Properties predicted by machine learning for real and hypothetical materials (not calculations).

Calculations on Ca7Zn2H4S5O22 (Fmm2) with ML-r2SCAN yield an ε(0) of 10.7.

With ML-r2SCAN, we obtain for Sn5ZrP6 (C2/m) a bulk modulus B of 80 GPa.

Calculations on the Sn5Pb3(10-12) surface (P-3m1) with ML-r2SCAN yield a work function of 4.01 eV.

Calculations on the 1L WSSe (S side down)/TiN(110) interface with ML-r²SCAN+rVV10 with HSE06 band edges (remark: this method failed a lab check) yield an electron Schottky barrier of 0.30 eV.

With ML-r²SCAN+rVV10, we obtain for bilayer VCl4 (remark: this method failed a lab check) a work of separation W_sep of 0.195 J/m2.

With ML-r²SCAN with HSE06's shift, we obtain for amorphous Al80Ti12B8 oxide (remark: a learned potential made the glass; this method failed a lab check) an estimated Tauc band gap of 4.30 eV.

Calculations on RhSnAs (P21/c) with ML-r²SCAN, quasi-harmonic to first order yield a mean linear thermal expansion coefficient at 300 K from r2SCAN of 9.9 10⁻⁶/K.

With ML-r2SCAN, we obtain for amorphous iron-nickel-boron (47 at.% Fe, 16 at.% Ni and 37 at.% B) (remark: a learned potential made the glass; the modulus is about 15% above a fully relaxed glass's) a Young's modulus of 205 GPa.

With ML-r²SCAN+rVV10, we obtain for non-crystalline Si25.9Ca14O48.7N11.4 (remark: a learned potential made the glass) a Young's modulus of 87 GPa.

Calculations on the 1L α-In2Se3 (tetrahedral In down)/1T-TaSe2 interface with ML-r²SCAN+rVV10 with HSE06 band edges (remark: this method failed a lab check) yield an electron Schottky barrier of 0.92 eV.

Calculations on MgBe25S26 (P3) with ML-r2SCAN yield a bulk modulus B of 95 GPa.

With ML-r2SCAN, we obtain for the neutral N vacancy (VN) in YNbN2 (R-3m) (N-rich) a formation energy E_f of 3.12 eV.